Surrogate-model predictions

crystal; functional; remark; work of separation [J/m²]
Fdd2 PtF4(100) on Fm-3m K2Te(111); ML-r²SCAN+rVV10; -; 2.01
Pb(111) on TaN-ended Ta2N(11−21) (ε-Fe2N structure); ML-r²SCAN+rVV10; this method has passed no lab check, and failed one on pairs that react; 1.96
hexagonal CoSn(10-10) with a cubic MgPd(110) overlayer; ML-r²SCAN+rVV10; -; 2.36
Fm-3m Pt(111) on P63/mmc Er(10-11); ML-r²SCAN+rVV10; -; 5.32
cubic Na2Te(111) with a trigonal AlAsO4(0001) overlayer; ML-r²SCAN+rVV10; -; 1.09
Pnnm CrB4(001) on P63/mmc Ti2GaC(0001); ML-r²SCAN+rVV10; -; 5.25
hexagonal TiB2(10-12) with a cubic HoRh(110) overlayer; ML-r²SCAN+rVV10; -; 3.45
cubic TiC(100) with a cubic Ti3InN(111) overlayer; ML-r²SCAN+rVV10; -; 3.16
P-6m2 WC(11-20) on Pm-3n Nb3Pt(110); ML-r²SCAN+rVV10; -; 4.99
La(111) on top of Ta3N5(110) (pseudobrookite type); ML-r²SCAN+rVV10; this method failed its lab check; 2.22
cubic Co2FeAl(110) with a tetragonal WB(112) overlayer; ML-r²SCAN+rVV10; -; 4.12
Fm-3m LaS(100) on I4/mmm MoSi2(001); ML-r²SCAN+rVV10; -; 1.96
orthorhombic PtGe2(101) with a cubic YSb(100) overlayer; ML-r²SCAN+rVV10; -; 1.68
monoclinic HfS3(001) with a cubic NbO(110) overlayer; ML-r²SCAN+rVV10; this method failed a lab check: work of separation; 1.56
Fd-3m SrPd2(110) on P-3m1 HfSe2(0001); ML-r²SCAN+rVV10; this method failed a lab check: work of separation; 1.22
tetragonal InGaP2(112) [zincblende (110)] with a hexagonal TaSi2(10-10) overlayer; ML-r²SCAN+rVV10; this method failed a lab check: work of separation; 1.95
rhombohedral RbLuSe2(10-14) with a cubic Co(100) overlayer; ML-r²SCAN+rVV10; this method failed a lab check: work of separation; 1.02
tetragonal MoSi2(001) with a tetragonal NbP(101) overlayer; ML-r²SCAN+rVV10; -; 3
cubic VTc(110) with a cubic LaMg3(110) overlayer; ML-r²SCAN+rVV10; -; 3.04
tetragonal TiGa3(101) with a cubic SrPd2(111) overlayer; ML-r²SCAN+rVV10; -; 2.25
Zr(0001) on top of Si-terminated Mo5Si3(110) (W5Si3 type); ML-r²SCAN+rVV10; this method has passed no lab check, and failed one on pairs that react; 3.71
orthorhombic V2B3(111) with an orthorhombic LaRh(010) overlayer; ML-r²SCAN+rVV10; -; 2.47
cubic ScNi2(100) with a cubic Nb3Al2C(100) overlayer; ML-r²SCAN+rVV10; -; 4.17
P4/mmm Sr2Nb5O9(001) on Fm-3m Co2MnSi(110); ML-r²SCAN+rVV10; -; 1.73
tetragonal CdSiAs2(110) with a tetragonal AgGaS2(110) overlayer; ML-r²SCAN+rVV10; -; 0.82
hexagonal Zr(10-11) with a cubic Ca(110) overlayer; ML-r²SCAN+rVV10; -; 1.71
tetragonal Ti5Se4(100) with a rhombohedral Pt3Te4(0001) overlayer; ML-r²SCAN+rVV10; -; 0.49
P63/mmc BaAgP(0001) on R-3m CdCl2(0001); ML-r²SCAN+rVV10; -; 0.41
tetragonal TaRu(110) with a cubic ZrW2(111) overlayer; ML-r²SCAN+rVV10; -; 5.77
monoclinic Ni3Sn4(100) with a hexagonal MoP(10-10) overlayer; ML-r²SCAN+rVV10; -; 2.58
trigonal CaMg2As2(0001) with a cubic YIr2(110) overlayer; ML-r²SCAN+rVV10; this method failed a lab check: work of separation; 2.3
R-3m RbLuO2(10-14) on R-3m Ca2PI(10-14); ML-r²SCAN+rVV10; -; 0.56